Approximate values from a learned model for real and hypothetical materials:

[ML-DFT-HSE06] YGaTeO6 in P-31c, #163: optical permittivity ε_opt = 3.50
[ML-DFT-HSE06] nickel palladium oxide (NiPd3O8) in R-3m, #166: optical permittivity ε_opt = 7.87
[ML-DFT-HSE06] BaSrMgAsSb in Cmc21, #36: optical permittivity ε_opt = 8.2
[ML-DFT-HSE06] KCr(N2O4)2·2H2O in C2/m, #12: optical permittivity ε_opt = 2.42
[ML-DFT-HSE06] Rb2AlH2F3 in Cmmm, #65: optical permittivity ε_opt = 2.28
[ML-DFT-r2SCAN] Li2CN2 (lithium cyanamide) in I4/mmm, #139: high-frequency dielectric constant ε_∞ (r2SCAN) = 2.64
[ML-DFT-HSE06] magnesium aluminum oxide (MgAl4O7) in C2/c, #15: optical permittivity ε_opt = 2.59
[ML-DFT-HSE06] scandium zirconium oxide (Sc2ZrO5) in P42/mnm, #136: optical permittivity ε_opt = 3.80